Surrogate-model predictions:

Q: What does ML-r2SCAN meta-GGA give for Co5Ge (Cmmm)?
A: The reflectance (650 nm) is 62.6 %.

Q: What does ML-r2SCAN meta-GGA give for CuNiGe2Pt4 (Pmn21)?
A: The reflectance (650 nm) is 58.0 %.

Task: estimate the ML-r2SCAN meta-GGA result for Sc2CuNi3 (R-3m).
Answer: reflectance (650 nm) 66.1 %

Q: What does ML-r2SCAN meta-GGA give for BaTl<sub>2</sub>Ge<sub>2</sub> (Pmmm)?
A: The reflectance (650 nm) is 54.8 %.

Task: estimate the ML-r2SCAN meta-GGA result for ScTi3 (Cmcm).
Answer: reflectance (650 nm) 58.4 %

Task: estimate the ML-r2SCAN meta-GGA result for Sr8Rh3In4N5 (Immm).
Answer: reflectance (650 nm) 47.8 %

Q: What does ML-r2SCAN meta-GGA give for Mn<sub>2</sub>WGe (I4/mmm)?
A: The reflectance (650 nm) is 57.3 %.

Task: estimate the ML-r2SCAN meta-GGA result for MnPd9Sn2 (P4/mmm).
Answer: reflectance (650 nm) 63.2 %